Machine-learning estimates, not calculations

Crystal & Space group & Case & Theory & Migration barrier [eV] \\
\hline
YF3 & Pnma & B migration by the interstitial mechanism, orthorhombic, charge -1 & ML-predicted r2SCAN meta-GGA & 1.23 \\